Formula; Theory; Remark; Barrier height for holes going from the first layer to the second layer [eV]
β-Ga2O3/β-In0.5Ga1.5O3, strained to β-Al0.5In0.25Ga1.25O3 (010); an ML model of a dielectric-dependent hybrid + spin-orbit coupling; this method failed a lab check; -0.04